N_i in SiNH (space group Pmn21) was studied in ML-r2SCAN with HSE06 band edges (remark: further charges may be stable), where its (0/−) charge transition level above the VBM equals 2.87 eV.
Within ML-r2SCAN meta-GGA, the LiTa2Ir3(0001) surface (space group P-3m1) is found to have an E_surf of 1.69 J/m2.
Within ML-r2SCAN with HSE06 band edges, V_O in scheelite-type zirconium orthogermanate (remark: further charges may be stable) is found to have a (0/−) charge transition level above the VBM of 5.09 eV.
ordered AgIn0.5Ga0.5Se0.5S1.5 (space group P1) (300 K) was studied in ML-r2SCAN+rVV10, where its lattice contribution to thermal conductivity in the isotopically pure limit equals 0.57 W m⁻¹ K⁻¹.
The (21-34) surface of Yb7AlO12 (space group R-3) was studied in ML-RPBE, where its RPBE-calculated adsorption energy E_ads for CH3 equals 0.48 eV.
Within ML-r2SCAN meta-GGA, Ca4V3O7 (space group R-3m) is found to have a predicted band gap of 1.85 eV.
TiNi6Se3O11 (space group P-1) was studied in ML-r2SCAN+U, where its bulk elastic modulus equals 93 GPa.
the LiTaTi2As2C11(010) surface (space group Cmmm) was studied in ML-r2SCAN meta-GGA, where its E_surf equals 0.10 J/m2.
YHfCo4 (space group F-43m) was studied in ML-r2SCAN meta-GGA, where its predicted band gap equals 0.00 eV.
Sr12BiCu12Sc11S36 (space group C2/m) was studied in ML-r2SCAN meta-GGA, where its predicted band gap equals 1.01 eV.
Within ML-r2SCAN meta-GGA, DyGaSe (space group P-3m1) is found to have a Drude plasma frequency calculated with r2SCAN of 2.06 eV.
the hexagonal Pr(0001)/monoclinic InGa3N4(010) [wurtzite (11-20)] interface was studied in ML-r2SCAN+rVV10 with HSE06 band edges (remark: this method failed a lab check; 4f levels left out), where its Φ_Bn equals 0.31 eV.
the Ca0.5Sr0.5TiO3–Bi0.5La0.5ScO3 heterointerface, pseudomorphic on Sr0.5Ca0.5TiO3(001) was studied in an ML model of a dielectric-dependent hybrid + SOC (remark: this method failed a lab check), where its hole barrier from the first layer into the second layer equals -0.90 eV.
Within ML-r2SCAN meta-GGA, TaVGe2 (space group P21) is found to have a bulk elastic modulus of 169 GPa.
Within ML-r2SCAN with HSE06 band edges, the Ni2In3/6H-SiC(000-1) contact (remark: this method failed a lab check) is found to have a Φ_Bn of 1.32 eV.
Within ML-HSE06 + SOC, Al0.5625Ga0.4375As/In0.1875Al0.25Ga0.5625As on GaAs(001) (remark: this method failed a lab check) is found to have an electron barrier from the first layer into the second layer of -0.27 eV.